Estimated by a model fitted to DFT

Q: What does surrogate r²SCAN+rVV10 give for a film of LuIr2 (110) on LaRh2 (110)?
A: The work of separation W_sep is 4.79 J m-2.

Q: What does surrogate r²SCAN+rVV10 give for a film of NbAs (001) on LaBO3 (101) (remark: this method failed a lab check: work of separation)?
A: The work of separation W_sep is 1.05 J m-2.

Q: What does surrogate r²SCAN+rVV10 give for a film of ScGe (010) on Ga2Se3 (010) (remark: this method failed a lab check: work of separation)?
A: The work of separation W_sep is 1.43 J m-2.

Task: estimate the surrogate r²SCAN+rVV10 result for a film of LaZn (111) on Ni3C (10-14).
Answer: work of separation W_sep 3.48 J m-2

Q: What does surrogate r²SCAN+rVV10 give for Pm-3m ThRh3(100) on Fm-3m ThSe(100)?
A: The work of separation W_sep is 4.05 J m-2.

Task: estimate the surrogate r²SCAN+rVV10 result for CoAl (110) on a LaAlO3 (11−20) substrate (remark: this method failed a lab check: a work of adhesion's change between two substrates).
Answer: work of separation W_sep 1.33 J m-2

Task: estimate the surrogate r²SCAN+rVV10 result for I4/mcm W5Si3(110) on Im-3m Na(110).
Answer: work of separation W_sep 1.54 J m-2

Q: What does surrogate r²SCAN+rVV10 give for a film of MoP (0001) on Y2BiO2 (001)?
A: The work of separation W_sep is 3.44 J m-2.

Task: estimate the surrogate r²SCAN+rVV10 result for a film of Pt (110) on ZnO2H2 (001) (remark: this method failed a lab check: work of separation).
Answer: work of separation W_sep 1.35 J m-2

Q: What does surrogate r²SCAN+rVV10 give for a film of SrWO4 (001) on BiO2 (100)?
A: The work of separation W_sep is 0.3 J m-2.

Q: What does surrogate r²SCAN+rVV10 give for a film of ε-GaSe (0001) on Ca4Bi2O (001)?
A: The work of separation W_sep is 0.33 J m-2.

Q: What does surrogate r²SCAN+rVV10 give for a film of MgSiAs2 (110) on La2O2Te (102)?
A: The work of separation W_sep is 0.85 J m-2.

Q: What does surrogate r²SCAN+rVV10 give for a film of FeRh (100) on BaCeO3 (001) (remark: this method failed a lab check: work of separation)?
A: The work of separation W_sep is 2 J m-2.

Task: estimate the surrogate r²SCAN+rVV10 result for a film of LiPb (01-12) on Nb3Pt (110).
Answer: work of separation W_sep 2.46 J m-2

Q: What does surrogate r²SCAN+rVV10 give for Fe(110) on Zr-ended CaZrO3(010) (orthorhombic perovskite structure) (remark: this method failed a lab check: a work of adhesion's change between two substrates)?
A: The work of separation W_sep is 1.74 J m-2.

Q: What does surrogate r²SCAN+rVV10 give for a film of ScB2 (0001) on SrTl (110)?
A: The work of separation W_sep is 2.75 J m-2.

Q: What does surrogate r²SCAN+rVV10 give for a film of CuInS2 (110) on tetragonal BaTiO3 (110)?
A: The work of separation W_sep is 1.18 J m-2.

Q: What does surrogate r²SCAN+rVV10 give for Fm-3m Ir(100) on P42/n Zr3Ge(100)?
A: The work of separation W_sep is 5.64 J m-2.

Task: estimate the surrogate r²SCAN+rVV10 result for Cmcm SrSn(001) on R-3c Ni3C(01-12).
Answer: work of separation W_sep 2.48 J m-2

Task: estimate the surrogate r²SCAN+rVV10 result for Fd-3m Si(110) on P-3m1 BaMg2P2(0001).
Answer: work of separation W_sep 1.17 J m-2

Task: estimate the surrogate r²SCAN+rVV10 result for P6/mmm YB2(11-20) on P6/mmm VB2(10-11).
Answer: work of separation W_sep 3.07 J m-2

Q: What does surrogate r²SCAN+rVV10 give for Fm-3m Cu(111) on F-43m ZnTe(110) (remark: this method failed a lab check: work of separation)?
A: The work of separation W_sep is 1.15 J m-2.

Task: estimate the surrogate r²SCAN+rVV10 result for a film of Fe (110) on trigonal GeO2 (01-11) (remark: this method failed a lab check: work of separation).
Answer: work of separation W_sep 2.32 J m-2

Q: What does surrogate r²SCAN+rVV10 give for a film of TaNi3 (001) on Ti (0001)?
A: The work of separation W_sep is 5.09 J m-2.

Q: What does surrogate r²SCAN+rVV10 give for Fm-3m Rh(100) on Cmcm ZrSi2(021)?
A: The work of separation W_sep is 4.99 J m-2.

Task: estimate the surrogate r²SCAN+rVV10 result for a film of Sr2Nb5O9 (001) on Ni3S2 (10-11).
Answer: work of separation W_sep 1.63 J m-2

Q: What does surrogate r²SCAN+rVV10 give for a film of NbGa3 (001) on BaNb4O6 (001)?
A: The work of separation W_sep is 1.41 J m-2.

Q: What does surrogate r²SCAN+rVV10 give for a film of Pd3Sn (111) on CuS (0001)?
A: The work of separation W_sep is 1.58 J m-2.

Q: What does surrogate r²SCAN+rVV10 give for a film of Ta (100) on YPt3 (110)?
A: The work of separation W_sep is 5.32 J m-2.

Task: estimate the surrogate r²SCAN+rVV10 result for a film of cubic GaN (110) on LaTaO4 (001).
Answer: work of separation W_sep 1.28 J m-2

Task: estimate the surrogate r²SCAN+rVV10 result for Fm-3m Ni(111) on P21/m MoTe2(001).
Answer: work of separation W_sep 1.55 J m-2

Task: estimate the surrogate r²SCAN+rVV10 result for a film of Tm (10-10) on RuAl (100).
Answer: work of separation W_sep 4.93 J m-2